Output of a DFT surrogate (not calculations):

TeO2 (100)/Rh (001) interface by ML-r2SCAN+rVV10 with HSE06 band edges → Schottky barrier Φn 2.22 eV
YAlO3 (100)/Al (111) interface by ML-r2SCAN+rVV10 with HSE06 band edges → Schottky barrier Φn 2.67 eV
LaScO3 (100)/RuAl (110) interface by ML-r2SCAN+rVV10 with HSE06 band edges → Schottky barrier Φn 2.31 eV
Au(111) on Li2O(110) (antifluorite structure) by ML-r2SCAN+rVV10 with HSE06 band edges → Schottky barrier Φn 4.33 eV
BaO-terminated BaZrO3 (001)/Os (0001) interface by ML-r2SCAN+rVV10 with HSE06 band edges → Schottky barrier Φn 2.42 eV
Li3PO4 (010)/Cu (001) interface by ML-r2SCAN+rVV10 with HSE06 band edges → Schottky barrier Φn 4.13 eV
4H-type SiC (11−20)/Co (0001) interface by ML-r2SCAN+rVV10 with HSE06 band edges → Schottky barrier Φn 1.49 eV
Y2Si2O7 (110)/Ag (111) interface by ML-r2SCAN+rVV10 with HSE06 band edges → Schottky barrier Φn 2.71 eV